Surrogate-model predictions

formula & space group & system & functional & remark & result \\
\hline
sinoite (Si2N2O) & - & C on O's site next to Cd on Si's site & ML-HSE06 & shallow levels aren't counted & thermodynamic charge transition level (-2/-3) from the valence band 4.51 eV \\
wurtzite AlN & P63mc & Sc on Al's site next to Zr on Al's site & ML-HSE06 & - & complex binding energy with E_F at the conduction band's bottom 0.58 eV \\
4H-SiC & P63mc & complex of an empty Si lattice site and a single Sb atom replacing Si at nearest-neighbour separation & ML-predicted HSE06 & - & binding energy in the neutral charge state 2.6 eV \\
MoS2 & P63/mmc & W_int, q = +2, bulk 2H & surrogate r2SCAN & - & hopping barrier for long-range diffusion 1.33 eV \\
sphalerite-type CdTe & - & complex of Nb on the Cd site and Sr in place of one Cd atom & estimated HSE06 & - & neutral complex dissociation energy 0.05 eV \\
diamond-cubic Ge & - & S_Ge-Li_i pair & ML-predicted HSE06 & - & binding energy (positive if they attract) (Fermi level at the valence band's top) -0.13 eV \\
zinc-blende ZnSe & - & Ti_Zn-Zr_Zn complex & surrogate HSE06 & shallow levels aren't counted & ε(+2/+1) − E_V 1.86 eV \\
HfZrO4 & Pc & W on Hf's site next to interstitial K, an ordered alloy & surrogate HSE06 & - & binding energy (Fermi level at the conduction band's bottom) 1.19 eV \\
Cu2O & Pn-3m & Cl replacing an O atom paired with S at an O site & surrogate HSE06 & - & binding energy (positive if they attract) (between neutral defects) -0.06 eV \\
α-Al2O3 & - & 1NN complex of the Zn-on-Al substitution with an interstitial Be atom & surrogate HSE06 & shallow levels aren't counted & +1/-1 thermodynamic level (from VBM) 6.37 eV \\
quartz-type GeO2 & - & Cu_Ge substitution paired with substitutional tungsten on the germanium sublattice & surrogate HSE06 & - & association energy for Cu_Ge(-2) + W_Ge(+1) → Cu_Ge–W_Ge(-1) 3.17 eV \\
InGaZnO4 & P2/m & interstitial Ba atoms in charge state +2, ordered crystalline & estimated r2SCAN & - & activation energy for migration 1.39 eV \\
β-Ga2O3 & C2/m & Ti substituting for Ga next to a Cu atom at an interstitial site & surrogate HSE06 & shallow levels aren't counted & energy of the +1/-1 transition above the valence band top 4.11 eV \\
m-HfO2 & - & nearest-neighbor pair of a hafnium vacancy and an As_O substitution & surrogate HSE06 & - & binding energy with pair and constituents neutral 7.01 eV \\
alpha-GaN & - & nearest-neighbor pair of substitutional Ta on the Ga sublattice and Cd on the Ga site & ML-HSE06 & shallow levels aren't counted & +1/0 level relative to the VBM 2.94 eV \\
rutile SnO2 & - & interstitial Te atoms with charge +6 & surrogate r2SCAN & - & migration barrier 1.96 eV \\
monoclinic ZrO2 & P21/c & 1NN complex of the Zr monovacancy with C at an interstitial site & ML-HSE06 & - & reaction energy gain for v_Zr(-4) + C_i(0) → v_Zr–C_i(-4) 1.92 eV \\
ZnS & - & Ta in interstitial configuration [0], zinc-blende & surrogate HSE06 & - & energy barrier for diffusion (excluding formation) 1.14 eV \\
Sc2O3 & - & interstitial Pt in the +2 charge state, bixbyite & ML-estimated r2SCAN & - & migration barrier 1.78 eV \\
bulk 2H-WSe2 & - & extra Li atom between lattice sites adjacent to one K atom in place of a host W atom & ML-predicted HSE06 & shallow levels aren't counted & ε(+1/0) above the valence band maximum 0.06 eV \\
hexagonal La2O3 & - & +4 state of Zr atom at an interstitial site & ML-predicted r2SCAN & - & rate-limiting migration barrier 1.79 eV \\
zinc-blende InP & - & interstitial F immediately neighbouring the K_i defect & estimated HSE06 & - & binding energy for all-neutral constituents 1.69 eV \\
silicon & - & C_i-Si_i complex & ML-estimated HSE06 & - & binding energy (positive if they attract) (Fermi level at mid-gap) 3.1 eV \\
ZnTe & - & W_Zn with a neighbouring V_Zn in charge state -1, zinc-blende & ML-r2SCAN & - & migration barrier 1.74 eV \\
beta-Si3N4 & - & Zr on Si's site next to interstitial Li & estimated HSE06 & - & complex binding energy for total charge +1 0.25 eV \\
low quartz (SiO2) & - & beryllium atom at an interstitial site next to a potassium atom at an interstitial site & estimated HSE06 & - & binding energy (positive if they attract) (Be_i(0) + K_i(-1) → Be_i–K_i(-1)) 0.64 eV \\
rutile TiO2 & - & C_Ti-Mg_Ti pair & estimated HSE06 & - & energy gain upon C_Ti(+1) + Mg_Ti(0) → C_Ti–Mg_Ti(+1) 0.86 eV \\
cubic diamond (C) & - & nearest-neighbour configuration of one Cr atom in an interstitial position and F on the C sublattice & ML-HSE06 & - & binding energy (attraction positive) for F_C(0) + Cr_i(+1) → F_C–Cr_i(+1) 4.97 eV \\
wurtzite ZnO & P63mc & Be on Zn's site next to interstitial Fe & ML-HSE06 & shallow levels aren't counted & position of the +3/+2 level above the VBM 0.33 eV \\
rock-salt MgO & - & first-neighbour pair formed by substitutional As on the Mg site and the Li interstitial & surrogate HSE06 & shallow levels aren't counted & ε(0/-1) above the valence band maximum 6.23 eV \\
hexagonal BN & - & P_N-B_i pair & ML-predicted HSE06 & - & fixed-charge binding energy (q = +1) 1.24 eV \\
litharge-type SnO & - & Ti interstitial [+1] & surrogate r2SCAN & - & hopping barrier for long-range diffusion 1.09 eV \\